Estimates from a network trained on simulations for known or invented materials (not first-principles results).

orthorhombic Gd$_{2}$Ag intermetallic (No. 62) by ML-DFT-r2SCAN -> longitudinal wave velocity 3.0 km s⁻¹
tetragonal Mg$_{2}$GaP$_{7}$H$_{12}$O$_{8}$ (No. 77) by ML-r2SCAN+rVV10 -> longitudinal wave velocity 4.2 km s⁻¹
orthorhombic rubidium lithium lanthanum oxide (RbLiLa$_{2}$O$_{4}$) (No. 63) by ML-DFT-r2SCAN -> longitudinal wave velocity 4.9 km s⁻¹
PtGaAl4 (I41/amd) by ML-DFT-r2SCAN -> longitudinal wave velocity 5.6 km s⁻¹
tetragonal IrZr$_{3}$Pt$_{2}$ intermetallic (No. 99) by ML-DFT-r2SCAN -> longitudinal wave velocity 4.3 km s⁻¹
PbP6Hf2H4Br2 (P21) by ML-r2SCAN+rVV10 -> longitudinal wave velocity 3.2 km s⁻¹
MgAgGa (F-43m) by ML-DFT-r2SCAN -> longitudinal wave velocity 4.1 km s⁻¹
MgMnO2 (R-3m) by ML-r2SCAN+U -> longitudinal wave velocity 8.0 km s⁻¹
tetragonal Co$_{4}$Ga$_{3}$ intermetallic (No. 139) by ML-DFT-r2SCAN -> longitudinal wave velocity 5.5 km s⁻¹
monoclinic Cs$_{2}$KMn(CO)$_{6}$ (No. 14) by ML-DFT-r2SCAN -> longitudinal wave velocity 3.0 km s⁻¹
monoclinic lithium calcium beryllium nitride (Li$_{3}$Ca$_{3}$Be$_{3}$N$_{5}$) (No. 14) by ML-DFT-r2SCAN -> longitudinal wave velocity 8.5 km s⁻¹
Ir4GaIn3 (P21/m) by ML-DFT-r2SCAN -> longitudinal wave velocity 4.3 km s⁻¹
rhombohedral C$_{2}$H$_{3}$O$_{3}$TaPb (No. 148) by ML-r2SCAN+rVV10 -> longitudinal wave velocity 2.9 km s⁻¹
SnBi6Te10 (R-3m) by ML-r2SCAN+rVV10 -> longitudinal wave velocity 2.7 km s⁻¹
orthorhombic lithium iron indium oxide (Li$_{2}$FeInO$_{4}$) (No. 62) by ML-r2SCAN+U -> longitudinal wave velocity 6.3 km s⁻¹
tetragonal WPd intermetallic (No. 129) by ML-DFT-r2SCAN -> longitudinal wave velocity 4.9 km s⁻¹